# Properties predicted by machine learning for real and hypothetical materials (not first-principles results)

ML-r2SCAN meta-GGA run on orthorhombic Hf2Ti6N8Te (Cmmm) finished: formation energy = -1.74 eV/atom
ML-r²SCAN+rVV10 run on CaSb2O6 (P-31m) finished: formation energy = -2.12 eV/atom
ML-r²SCAN+rVV10 run on H28C24IN7O6 (P-1) finished: formation energy = -0.16 eV/atom
ML-r²SCAN+D4 run on Ni9Pt3Se4S8 (P-1) finished: formation energy = -0.39 eV/atom
ML-r2SCAN meta-GGA run on cubic Zr4Ti7V2N4 (Fm-3m) finished: formation energy = -0.99 eV/atom
ML-r2SCAN meta-GGA run on tetragonal NdSPtCu2 (I-4m2) finished: formation energy = -0.84 eV/atom
ML-r2SCAN meta-GGA run on orthorhombic SrAg2Al (Pnma) finished: formation energy = -0.27 eV/atom
ML-HSE06 hybrid DFT run on CuGe2N3 (R3) finished: formation energy = 0.06 eV/atom
ML-r2SCAN meta-GGA run on Ba2Ca4V3Pd9 (Fmmm) finished: formation energy = -0.49 eV/atom
ML-r2SCAN meta-GGA run on Zn2InAg11 (Pmma) finished: formation energy = 0.00 eV/atom
ML-r2SCAN meta-GGA run on hexagonal Mn4GaC2As (P-6m2) finished: formation energy = -0.11 eV/atom
ML-r2SCAN meta-GGA run on Fe8Ni2Ir3Pt11 (P-6) finished: formation energy = -0.23 eV/atom
ML-r2SCAN meta-GGA run on cubic ScHfAl6 (Fm-3m) finished: formation energy = -0.43 eV/atom
ML-r2SCAN meta-GGA run on orthorhombic LiV2S4 (Pmn21) finished: formation energy = -1.22 eV/atom
ML-r2SCAN meta-GGA run on trigonal Sc2P (P-31m) finished: formation energy = -1.18 eV/atom
ML-r²SCAN+rVV10 run on tetragonal BaMnSi (P4/nmm) finished: formation energy = -0.43 eV/atom
ML-r2SCAN meta-GGA run on V64NiAl31C32 (P-6m2) finished: formation energy = -0.54 eV/atom
ML-r²SCAN+rVV10 run on monoclinic InNi7O3F13 (P21/m) finished: formation energy = -2.05 eV/atom
ML-r2SCAN meta-GGA run on SrPdZnGa (R3m) finished: formation energy = -0.57 eV/atom
ML-r2SCAN meta-GGA run on monoclinic Sr6Zn7PtAu4 (C2/m) finished: formation energy = -0.56 eV/atom
ML-DFT (PBEsol) run on orthorhombic LuCr3Te6 (Cmmm) finished: formation energy = -0.29 eV/atom
ML-r²SCAN+U run on triclinic Ba24TiMo7O48 (P1) finished: formation energy = -2.81 eV/atom
ML-r2SCAN meta-GGA run on tetragonal Ba2Mg3ZnSn4 (P-4m2) finished: formation energy = -0.51 eV/atom
ML-r2SCAN meta-GGA run on tetragonal Mg7Zr3MoN (P4/mmm) finished: formation energy = -0.28 eV/atom